Rough figures, taken from calculations and perturbed at random

When a defect pair of a fluorine dopant on an oxygen site and an aluminum dopant on a hafnium site in orthorhombic hafnia (HfO2) (space group Pca21) is calculated with approximate HSE06 (remark: the host may rearrange around Al_Hf–F_O(+2)), the (2+/+) charge transition level above the VBM is 0.31 eV.

We ran approximate HSE06 on a defect pair of a magnesium dopant on a silicon site and a germanium dopant on a silicon site in 4H-silicon carbide (space group P63mc) and found that its (+/0) charge transition level above the VBM is 0.07 eV.

We ran approximate HSE06 on a defect pair of a magnesium dopant on an aluminum site and a gallium dopant on an aluminum site in α-aluminum oxide (space group R-3c) and found that its association energy (> 0 is attractive) for neutral pair from neutral constituents is -0.05 eV.

When a defect pair of a sulfur dopant on a nitrogen site and a boron dopant on an aluminum site in wurtzite aluminum nitride is calculated with approximate HSE06, the association energy (> 0 is attractive) for Fermi energy at the valence band edge is 1.01 eV.